Rough figures, taken from calculations and perturbed at random

At the approximate HSE06 hybrid DFT level, the carbon–magnesium complex (C_{O}–Mg_{In}) in bixbyite In2O3 (remark: C_O–Mg_In(+3) has rearranged away from the named sites) shows a binding energy (positive if they attract) (Fermi level at the conduction band's bottom) of 1.29 eV. At the approximate HSE06 hybrid DFT level, the arsenic–vacancy complex (As_{Te}–V_{Te}) in CdTe shows a binding energy (positive if they attract) (As_Te(-1) + v_Te(+2) → As_Te–v_Te(+1)) of 0.28 eV. At the approximate HSE06 hybrid DFT level, the carbon–calcium complex (C_{O}–Ca_{Al}) in alpha-Al2O3 shows a binding energy (positive if they attract) (C_O(0) + Ca_Al(-1) → C_O–Ca_Al(-1)) of 0.38 eV. At the approximate HSE06 hybrid DFT level, F on O's site next to N on O's site in alpha-quartz GeO2 (space group P3121) (remark: F_O–N_O(0) has rearranged away from the named sites) shows a binding energy (positive if they attract) (between neutral defects) of 4.1 eV. At the approximate HSE06 hybrid DFT level, the vacancy–hydrogen complex (V_{O}–H_{i}) in sinoite (Si2N2O) shows a binding energy (positive if they attract) (v_O(0) + H_i(-1) → v_O–H_i(-1)) of 0.66 eV. According to approximate HSE06 hybrid DFT, the aluminum–iron complex (Al_{Ga}–Fe_{Ga}) in monoclinic Ga2O3 has a binding energy (positive if they attract) (Fermi level at the conduction band's bottom) of -0.27 eV. According to approximate HSE06 hybrid DFT, Mg on Hf's site next to Mg on Hf's site in HfO2 (space group Pca21) (remark: Mg_Hf–Mg_Hf(-4) may not be converged) has a binding energy (positive if they attract) (Fermi level at the conduction band's bottom) of -0.82 eV. According to approximate HSE06 hybrid DFT, the gallium–nitrogen complex (Ga_{Si}–N_{C}) in 4H-SiC (space group P63mc) has a binding energy (positive if they attract) (between neutral defects) of 3.61 eV. At the approximate HSE06 hybrid DFT level, Si on Ga's site next to interstitial H in zinc-blende GaP (space group F-43m) shows a binding energy (positive if they attract) (Si_Ga(+1) + H_i(+1) → Si_Ga–H_i(+2)) of -0.83 eV. At the approximate HSE06 hybrid DFT level, the nitrogen–phosphorus complex (N_{Te}–P_{Te}) in ZnTe shows a binding energy (positive if they attract) (N_Te(-1) + P_Te(-1) → N_Te–P_Te(-2)) of -0.17 eV. According to approximate HSE06 hybrid DFT, the strontium–vacancy complex (Sr_{La}–V_{Al}) in rhombohedral LaAlO3 (space group R-3c) (remark: the host may rearrange around Sr_La–v_Al(0); the host may rearrange around v_Al(+1)) has a binding energy (positive if they attract) (Sr_La(-1) + v_Al(+1) → Sr_La–v_Al(0)) of 1.17 eV. According to approximate HSE06 hybrid DFT, Al on La's site next to N on O's site in hexagonal La2O3 (space group P-3m1) (remark: the host may rearrange around Al_La–N_O(+7); Al_La–N_O(+7) may not be converged; the host may rearrange around N_O(+7); N_O(+7) may not be converged) has a binding energy (positive if they attract) (Fermi level at the host's own trapped hole's level) of 0.99 eV.